Surrogate-model predictions

With estimated r²SCAN+rVV10, we obtain for a Ca₂Al₂O₅(010)/NdAlO₃(112̄0) junction a W_sep of 2.74 J/m2.
With estimated r²SCAN+rVV10, we obtain for a PdGa(100)/Pd₃B(110) junction a W_sep of 2.99 J/m2.
Calculations on a film of Fe(110) on YB₂(101̄1) with estimated r²SCAN+rVV10 (remark: this method has passed no lab check, and failed one on pairs that react) yield a W_sep of 3.83 J/m2.
With estimated r²SCAN+rVV10, we obtain for a TaAs₂(101̄)/CuInSe₂(101) junction (remark: this method failed a lab check: work of separation) a W_sep of 0.49 J/m2.